These calculated values have been blurred a little, so none is exact

| Compound | Space group | System | Theory | Migration barrier (along [0 0 1]) [eV] |
|---|---|---|---|---|
| HfO2 | Pca21 | C migration by the interstitial mechanism, polar orthorhombic, charge +4 | approximate r²SCAN | 0.94 |